Machine-learning estimates, not calculations

| crystal | space group | case | functional | migration barrier [eV] |
|---|---|---|---|---|
| orthorhombic disilicon dinitride oxide | #36 | As–vacancy pair moving on the N sublattice, 3+ charge state | ML-predicted r2SCAN | 3.67 |
| MgO (magnesia) | - | Ag diffusing interstitially, neutral charge state | ML-estimated r2SCAN | 0.32 |
| bulk 2H-tungsten disulphide | #194 | In diffusing interstitially, 1+ charge state | ML-estimated HSE06 | 1.39 |
| tetragonal stannous oxide | #129 | Zr diffusing interstitially, 2+ charge state | ML-HSE06 | 1.15 |
| corundum aluminium oxide | #167 | Si diffusing interstitially, 2+ charge state | ML-predicted HSE06 | 2.55 |
| AlAs (aluminium arsenide) | - | Ta diffusing interstitially, 1+ charge state | ML-predicted HSE06 | 1.87 |
| rutile titania | #136 | H diffusing interstitially, 1- charge state | ML-predicted HSE06 | 0.87 |
| ZnSe (zinc(II) selenide) | - | Ru diffusing interstitially, 1+ charge state | estimated r2SCAN | 0.6 |
| GaAs (gallium(III) arsenide) | - | Te diffusing interstitially, neutral charge state | ML-estimated r2SCAN | 0.93 |
| 3C-carborundum | #216 | Co diffusing interstitially, neutral charge state | ML-estimated r2SCAN | 1.84 |
| polar orthorhombic hafnium dioxide | #29 | Au diffusing interstitially, neutral charge state | ML-r2SCAN | 1.34 |
| zinc blende ZnS | #216 | N–vacancy pair moving on the S sublattice, 1- charge state | surrogate r2SCAN | 2.63 |
| rutile stannic oxide | #136 | As diffusing interstitially, 1+ charge state | ML-estimated HSE06 | 0.73 |
| zinc blende boron nitride | #216 | Lu diffusing interstitially, 1+ charge state | surrogate HSE06 | 1.95 |
| monoclinic zirconium oxide | #14 | B–vacancy pair moving on the Zr sublattice, 5- charge state | ML-estimated HSE06 | 2.3 |
| diamond-cubic carbon | #227 | Br diffusing interstitially, neutral charge state | estimated HSE06 | 3.27 |
| InP | F-43m | He migration by the interstitial mechanism, zinc-blende, charge 0 | ML-HSE06 | 0.77 |